Machine-learning estimates, not calculations

{"compound": "IrO2(101) (P42/mnm)/CaAl4O7(100) (C2/c) stack", "method": "ML-r²SCAN+rVV10", "remark": "this method failed a lab check: work of separation", "work of separation [J/m²]": 1.49}
{"compound": "Fd-3m LiGa(111) on P63/mmc Ti(10-10)", "method": "ML-r²SCAN+rVV10", "work of separation [J/m²]": 2.26}
{"compound": "Ni3Si(100) (Pm-3m)/YB12(100) (Fm-3m) stack", "method": "ML-r²SCAN+rVV10", "work of separation [J/m²]": 4.71}
{"compound": "Ge(110) (Fd-3m)/Cu3TaS4(110) (P-43m) stack", "method": "ML-r²SCAN+rVV10", "work of separation [J/m²]": 0.99}